# Approximate values from a learned model for possibly hypothetical materials (not simulated directly)

| Crystal | Functional | n-type Schottky barrier [eV] |
|---|---|---|
| RuAl(110) on MgF2(110) (rutile structure) | ML-r2SCAN+rVV10 with HSE06 band edges | 2.86 |
| Rh (111)/ScN (001) interface | ML-r2SCAN+rVV10 with HSE06 band edges | 0.10 |
| CuZn (110)/SrHfO3 (001) interface | ML-r2SCAN+rVV10 with HSE06 band edges | 2.17 |
| CuZn (110)/LaAlO3 (11−20) interface | ML-r2SCAN+rVV10 with HSE06 band edges | 1.59 |